# Estimates from a network trained on simulations

Rh(001) bonded to YAlO<sub>3</sub>(100) (orthorhombic perovskite type); ML-r2SCAN+rVV10 (remark: this method failed a lab check); work of separation (WoS): 1.73 J/m²
Fr<sub>4</sub>Se<sub>4</sub>Sn (space group Pnma, no. 62); ML-r2SCAN+rVV10; total (electronic + ionic) dielectric constant: 8.4
FeAu<sub>2</sub>(NH<sub>3</sub>)<sub>2</sub>(CN)<sub>4</sub> (space group C2/c, no. 15); ML-r2SCAN+rVV10 (remark: without LO-TO splitting); highest Γ-point phonon frequency: 3487 cm^-1
LuAl3O6 (space group C2/c), V on Lu's site; ML-r2SCAN with HSE06 band edges (remark: further charges may be stable); trap level E<sub>t</sub> − E<sub>v</sub> (+/0): 2.15 eV
Th15AgGe16 (space group Cm); ML-r²SCAN; shear elastic modulus: 41.3 GPa
N<sub>2</sub>SiZn (space group Pna2<sub>1</sub>, no. 33), B-on-Si substitution; ML-DD-RSH-CAM (remark: further charges may be stable); trap level E<sub>t</sub> − E<sub>v</sub> (+/0): 0.98 eV
HgSe (space group P6222), (10-12) surface; ML-r2SCAN+rVV10; ionization energy: 5.64 eV
SrAu2F8 (space group P2/c), (11-1) surface, from the bulk band edges; ML-HSE06; ionization energy: 10.13 eV
Ge<sub>2</sub>Rh<sub>3</sub>Zr (space group P6<sub>3</sub>/mmc, no. 194); ML-r²SCAN; formation energy: -0.80 eV per atom
Mg2ZnAs2 (space group P63mc), (10-10) surface; ML-r²SCAN; ionization energy: 4.26 eV
C<sub>3</sub>N<sub>4</sub>Zr<sub>8</sub> (space group C2/m, no. 12), (001)-oriented surface; an ML model of the study of adsorption in HSE06 (starting from r2SCAN's structures); DFT-HSE06 adsorption energy of atomic oxygen: -2.73 eV
Cd2Al2S5 (space group P21), (10-1) surface; ML-r²SCAN; ionization energy: 6.63 eV
AgO<sub>6</sub>UV (space group P2<sub>1</sub>/c, no. 14), N-on-O substitution; an ML model of the study of a defect (r2SCAN, against HSE06's band edges) (remark: further charges may be stable); formation energy of the defect with the Fermi level at mid-gap, under growth conditions that favour it: 4.19 eV
Ag<sub>2</sub>CdGeS<sub>4</sub> (space group Pmn2<sub>1</sub>, no. 31), Li-on-Cd substitution; ML-HSE06 (remark: further charges may be stable); trap level E<sub>t</sub> − E<sub>v</sub> (0/-): 0.08 eV
P63/mmc WS2(0001) on I4/mmm Rb2HgO2(110); ML-r2SCAN+rVV10 with HSE06 band edges; hole barrier from the film into the substrate: -0.01 eV
Imma MgB<sub>7</sub>(001)/I4/mcm W<sub>5</sub>Si<sub>3</sub>(110); ML-r2SCAN+rVV10 (remark: this method failed a lab check); work of interfacial separation: 3.74 J/m²